Estimates for ideal, clean interfaces

[ML-estimated r2SCAN+rVV10] Im-3m Nb(110)/I-4 ZnAl2Te4(100) (remark: this method failed a lab check: work of separation): separation work = 1.68 J/m^2
[ML-estimated r2SCAN+rVV10] P42/n Hf3Ge(100)/I4/mcm Ir3Si(001): separation work = 5.41 J/m^2
[ML-estimated r2SCAN+rVV10] Fm-3m YSb(100)/I4/mcm RbN3(001) (remark: this method failed a lab check: work of separation): separation work = 0.7 J/m^2
[ML-estimated r2SCAN+rVV10] P63/mmc Ti2AlC(0001)/I4/m Ti5Se4(110): separation work = 2.57 J/m^2
[ML-estimated r2SCAN+rVV10] Cmcm CaTi2O4(010)/Pm-3m Po(100): separation work = 1.4 J/m^2
[ML-estimated r2SCAN+rVV10] I4/mmm Pt2Si(112)/P63/mmc ZrNi3(10-10): separation work = 3.8 J/m^2
[ML-estimated r2SCAN+rVV10] I4/mmm TaNi2(110) on Cmcm KCuO2(010) (remark: this method failed a lab check: work of separation): separation work = 0.33 J/m^2
[ML-estimated r2SCAN+rVV10] I41md NbAs(001)/Im-3m Cs(100): separation work = 0.9 J/m^2